formula; symmetry; theory; result
TlSO3Cl; R-3m; ML-DFT (r2SCAN); electron mass (along c) 1.04 m_e
CaAcMgWO6; Pc; ML-r²SCAN+U and HSE06; largest thickness coupling k2 0.19 %
Na2CuO2; C2/m; ML-r²SCAN and HSE06; highest polar longitudinal frequency 622 cm-1
As12H9O3PTe; R3c; ML-r²SCAN+rVV10; electron mass (in the ab plane) 1.05 m_e